Estimates, from a fitted model

# ML-estimated Young's modulus [GPa]; ML-estimated Debye temperature [K]
Cr2.7Sn0.3Ir | 250 404
AgSn | 61 187
AlFe3O (space group Pm-3m, No. 221) | 250 515
Ta2S5 | 70 236
Ag0.74Ge0.26 | 80 223
S7Zn6 | 80 333
Na3Al7O12 | 130 623
Nb0.885B1.94Mg0.06 | 517 852
Ti0.885Cr0.1109W0.0011O0.0018 | 110 342
GdCo1.2Ni3.8 | 180 363
Ta3Ge | 220 257
Nb0.81S0.8Se1.2 (space group P-3m1, No. 164) | 65 224
Al2.9285Ni2.0095Ru0.04Fe0.022 | 230 575
Gd2B0.06O2.94 | 150 370
Mo5GeB2 | 360 484
Hf0.09Ta0.91N0.94 | 460 475
Zr4BaBi2 (space group I4/mcm, No. 140) | 90 194
FeP3 | 300 659
Ta0.37Co0.63 (space group R-3m, No. 166) | 260 350
Hf1.7Ni2Sn1.3 | 190 311
V6Ga5 | 220 453
Nb0.89V0.11O | 300 527
MgSiN1.98F0.02 | 280 894
Ga3Gd2Ge6 | 100 268
Mn3Fe0.1In0.9I0.89 | 73 227
Yb2Fe2C3 | 150 332
Sn6Pd16Si7 (space group Fm-3m, No. 225) | 120 244
Ta0.61V0.39C (space group Fm-3m, No. 225) | 500 662
Ni0.4P0.6 | 190 483
Al8Co4Cu | 210 566
Y2BeSe4 | 68 249
Ta0.93V0.07C | 513 597